HfMg9 (space group C2/m) | ML-r2SCAN meta-GGA | interband ε2 (1.25 eV): 48
Cr2IrB6 (space group Cmcm) | ML-r2SCAN meta-GGA | interband ε2 (1.25 eV): 28